Estimates for ideal, clean interfaces

Crystal & Method & Remark & Work of separation [J m⁻²] \\
\hline
film of ThIr$_{5}$(10-10) on AlN(10-10) & ML-predicted r2SCAN+rVV10 & this method failed a lab check: work of separation & 2.58 \\
film of TiSi(210) on PdCoO$_{2}$(0001) & ML-predicted r2SCAN+rVV10 & - & 4.79 \\